# A fitted model's guesses

Formula; Theory; Remark; Ec(second layer) - Ec(first layer) [eV]
junction between AlSb and Hg0.6875Mg0.3125Se0.8125Te0.1875 on GaP(001); ML-HSE06 + SOC; this method failed a lab check; -0.6
Si0.375Ge0.625/Si0.25Ge0.75 on Si(001); ML-HSE06 + SOC; this method failed a lab check; 0.1
In0.6875Ga0.3125As/ZnS on GaAs(110); ML-HSE06 + SOC; this method failed a lab check; 0.5
junction between Al0.5625Ga0.4375As0.9375Sb0.0625 and In0.8125Al0.1875As0.25P0.75 on AlAs0.875Sb0.125(110); ML-HSE06 + SOC; this method failed a lab check; -0.3
junction between AlPSb (Sb content 12.5%) and In0.5Al0.5As0.125P0.875 on GaAs(001); ML-HSE06 + SOC; this method failed a lab check; 0.4
junction between Zn0.0625Cd0.4375Mg0.5Se and HgCdTe (Hg content 12.5%) on CdTe(001); ML-HSE06 + SOC; this method failed a lab check; 0.0
junction between InAlAs (In content 81.25%) and GaAsSb (Sb content 93.75%) on In0.125Al0.875Sb(001); ML-HSE06 + SOC; this method failed a lab check; 0.5
junction between InP and AlSb on ZnTe(110); ML-HSE06 + SOC; this method failed a lab check; 1.0
junction between HgCdTe (Hg content 43.75%) and HgMgTe (Hg content 56.25%) on CdSe0.25Te0.75(001); ML-HSE06 + SOC; this method failed a lab check; 0.2
junction between InAsP (P content 68.75%) and InAlAs (In content 93.75%) on In0.75Al0.25As(001); ML-HSE06 + SOC; this method failed a lab check; -0.2
In0.75Ga0.25As0.4375P0.5625/InAs0.6875P0.3125 on In0.375Ga0.625As(001); ML-HSE06 + SOC; this method failed a lab check; -0.2
junction between InAs0.1875P0.375Sb0.4375 and InAs on In0.375Al0.625As(001); ML-HSE06 + SOC; this method failed a lab check; -0.4
junction between HgCdS (Hg content 62.5%) and Cd0.9375Mg0.0625S0.9375Se0.0625 on InP(001); ML-HSE06 + SOC; this method failed a lab check; 0.8
junction between AlGaN (Al content 62.5%) and InAlN (In content 18.75%) on GaN(10−10); ML-HSE06 + SOC; this method failed a lab check; -0.4
junction between ZnSe and HgMgS (Hg content 62.5%) on InAs(001); ML-HSE06 + SOC; this method failed a lab check; -0.8
junction between InP and MgSe on ZnSe(001); ML-HSE06 + SOC; this method failed a lab check; 0.6
junction between InGaAs (In content 37.5%) and InAlP (In content 56.25%) on InP(001); ML-HSE06 + SOC; this method failed a lab check; 0.7
InAs0.125P0.875/AlAs on GaAs(001); ML-HSE06 + SOC; this method failed a lab check; 0.4
In0.25Ga0.75As0.1875Sb0.8125/In0.125Ga0.875Sb on InAs(001); ML-HSE06 + SOC; this method failed a lab check; 0.2
junction between SiGe (Ge content 90.625%) and Al0.5Ga0.5As0.75P0.25 on Ge(110); ML-HSE06 + SOC; this method failed a lab check; 0.3
Al0.375Ga0.625As0.5Sb0.5/In0.3125Al0.25Ga0.4375As0.25P0.75 on GaP(001); ML-HSE06 + SOC; this method failed a lab check; 0.1
In0.0625Al0.9375As/Cd0.5Mg0.5S on AlSb(001); ML-HSE06 + SOC; this method failed a lab check; -0.1
junction between Al0.375Ga0.625As0.9375P0.0625 and AlAs on Si0.84Ge0.16(001); ML-HSE06 + SOC; this method failed a lab check; -0.3
junction between In0.1875Al0.8125As0.6875P0.3125 and InGaP (In content 50%) on GaAs(001); ML-HSE06 + SOC; this method failed a lab check; 0.0